Task: estimate the ML model of the study of adsorption in HSE06 (starting from r²SCAN's structures) result for La2Rh3Bi2 (110) (I2_13, #199).
Answer: adsorption energy of CO by HSE06 -2.10 eV

Q: What does ML-r²SCAN+U give for AlInGeBr2Cl4 (P312, #149)?
A: The shear modulus is 3.62 GPa.